Q: What does ML-r2SCAN+rVV10 give for monoclinic OsSb₂O₇ (No. 9)?
A: The E_f is -1.33 eV/atom.